Please note that all values here are machine-learned estimates of the indicated method's results, not actual calculations or measurements. Some random noise has been added.

ML-predicted r2SCAN+rVV10 puts the work of separation for the In(101)-on-fluorite-type BaF2(111) interface carrying 7.6 atoms/nm² of S (remark: this method failed a lab check: a work of adhesion's change between two substrates) at 0.44 J/m2.
At the ML-predicted r2SCAN level, the relaxed separation work for Co(0001) bonded to tetragonal zirconia-type HfO2(001) with 0.21 ML of F in between (remark: not checked against measurements) is 1.6 J/m².
ML-predicted r2SCAN work of adhesion (energy per area to part the interface into relaxed surfaces, leaving the impurity where the energy is lower) for an interface holding 13.1 Cl atoms per square nanometre between In(101) and aluminium diboride-type ScB2(10-11) (remark: not checked against measurements): 1.0 J/m2.
System: the Sn(100)/Sc-ended ScB2(0001) (aluminium diboride structure) interface with an amount of Cl equivalent to 0.42 ML (remark: this method has passed no lab check, and failed one on pairs that react); functional: ML-predicted r2SCAN+rVV10; work of separation (relaxed separated slabs minus the joined interface, per unit area, with the impurity on its preferred side): 1.0 J/m².
